According to ML-r2SCAN+rVV10, ordered Sn0.5Si0.5Se (Pmc21) (temp. 300 K) has a lattice contribution to thermal conductivity in the isotopically pure limit of 2.2 W/mK. At the ML-DFT-r2SCAN level, sodium niobate (Pna21) shows an isotropic average of the lattice thermal conductivity tensor at 300 K without isotopic disorder (phonon Boltzmann equation, r2SCAN meta-GGA) of 2.8 W/mK. According to ML-r2SCAN+rVV10, HgGa4Sb4S (R3m) has an isotropic average of the lattice thermal conductivity tensor at 300 K without isotopic disorder (phonon Boltzmann equation, r2SCAN meta-GGA) of 4 W/mK. At the ML-DFT-r2SCAN level, GaLiN4Ti2 (Pc) shows an isotropic average of the lattice thermal conductivity tensor at 300 K without isotopic disorder (phonon Boltzmann equation, r2SCAN meta-GGA) of 29 W/mK. At the ML-DFT-r2SCAN level, LiNbO5Si (P21/c) shows an isotropic average of the lattice thermal conductivity tensor at 300 K without isotopic disorder (phonon Boltzmann equation, r2SCAN meta-GGA) of 5 W/mK. At the ML-r2SCAN+rVV10 level, H2C7Se3S3 (P-1) shows an isotropic average of the lattice thermal conductivity tensor at 300 K without isotopic disorder (phonon Boltzmann equation, r2SCAN meta-GGA) of 2.3 W/mK. According to ML-r2SCAN+rVV10, MgCd2Sb6 (F222) (temperature: 300) has an isotropic average of the lattice thermal conductivity tensor at 300 K without isotopic disorder (phonon Boltzmann equation, r2SCAN meta-GGA) of 1.5 W/mK. According to ML-DFT-r2SCAN, Ba2HfO11Sr2V2 (P21) has an isotropic average of the lattice thermal conductivity tensor at 300 K without isotopic disorder (phonon Boltzmann equation, r2SCAN meta-GGA) of 1.2 W/mK.